Surrogate-model predictions

| crystal | functional | remark | work of separation [J m⁻²] |
|---|---|---|---|
| Fm-3m HoS(100) on Pbam Ru5Si3(100) | surrogate r²SCAN+rVV10 | - | 2.43 |
| Hf2Ge(101)/MgO2H2(0001) | surrogate r²SCAN+rVV10 | this method failed a lab check: work of separation | 0.73 |
| P63/mmc AuSn(10-11) on Fm-3m SnF3(100) | surrogate r²SCAN+rVV10 | this method failed a lab check: work of separation | 0.33 |
| Al(111) on Ni2Si(210) (Co2Si structure) | surrogate r²SCAN+rVV10 | this method has passed no lab check, and failed one on pairs that react | 2.98 |
| I4/mcm V5Si3(110) on P63/mmc Re(10-10) | surrogate r²SCAN+rVV10 | - | 5.5 |
| TbMg(100)/LaFeO3(100) | surrogate r²SCAN+rVV10 | this method failed a lab check: work of separation | 2.96 |
| HoS(100)/CaAg(001) | surrogate r²SCAN+rVV10 | - | 1.17 |
| Pnma SrRuO3(010) on Fm-3m NiSi2(110) | surrogate r²SCAN+rVV10 | - | 2.51 |
| Fm-3m TaN(100) on I4/mmm Na4OI2(001) | surrogate r²SCAN+rVV10 | this method failed a lab check: work of separation | 0.45 |
| Ccce AuSn4(010) on Pm-3m NdCd(111) | surrogate r²SCAN+rVV10 | - | 2.14 |
| P213 PdGa(110) on Pnma LaYO3(001) | surrogate r²SCAN+rVV10 | this method failed a lab check: work of separation | 1.32 |
| orthorhombic CaSnO3(100)/NaMgF3(001) | surrogate r²SCAN+rVV10 | - | 2.13 |